# ML estimates for real and hypothetical materials (not simulated directly)

Q: What does ML-r²SCAN give for Tl4C2SeS in I-4?
A: The direction-averaged phonon thermal conductivity of the isotopically pure crystal at 300 K from the Boltzmann transport equation with r2SCAN is 1.27 W/m·K.

Q: What does ML-r²SCAN give for Ga8As7P in F-43m (temperature: 300 K)?
A: The isotopically pure κph is 38 W/m·K.

Task: estimate the ML-r²SCAN+U result for AgZnSrF6 in P312 (temperature: 300 K).
Answer: isotopically pure κph 1.71 W/m·K

Q: What does ML-r²SCAN+rVV10 give for Mn8Mg8Sb7PCl8 in P-1 (temperature: 300 K)?
A: The isotopically pure κph is 1.30 W/m·K.